Estimates for ideal, clean interfaces

a film of hexagonal InN (11-20) on chalcopyrite MgGeAs₂ (100) was studied in surrogate r2SCAN+rVV10, where its work of separation equals 1.65 J m-2.
Within surrogate r2SCAN+rVV10, Im-3m Na(111) on F-43m BeSe(110) (remark: this method failed a lab check: work of separation) is found to have a work of separation of 0.56 J m-2.
Within surrogate r2SCAN+rVV10, a film of orthorhombic YGe (001) on orthorhombic AlInN₂ (010) [wurtzite (10-10)] (remark: this method failed a lab check: work of separation) is found to have a work of separation of 2.7 J m-2.
a film of α-Ga (100) on tetragonal HgI₂ (001) was studied in surrogate r2SCAN+rVV10 (remark: this method failed a lab check: work of separation), where its work of separation equals 0.34 J m-2.